Estimated by a model fitted to DFT

formula & symmetry & system & method & result \\
\hline
germanium & - & Te on the Ge sublattice as a nearest neighbour of Si occupying one Ge site & ML-HSE06 & complex binding energy, Si_Ge(0) + Te_Ge(+2) → Si_Ge–Te_Ge(+2) -0.08 eV \\
InGaZnO4 & P2/m & Mn_Ga substitution next to a Sb atom occupying a Zn site, an ordered alloy & estimated HSE06 & equilibrium binding energy at the valence band's top -1.17 eV \\
zircon, ZrSiO4 & - & interstitial Sr atom carrying total charge +2 & ML-estimated HSE06 & migration barrier 0.45 eV \\
HfZrO4 & Pc & Zn atom occupying a Hf site beside Si in place of one Zr atom, an ordered alloy & estimated HSE06 & binding energy for Si_Zr(0) + Zn_Hf(-1) → Si_Zr–Zn_Hf(-1) 0.77 eV \\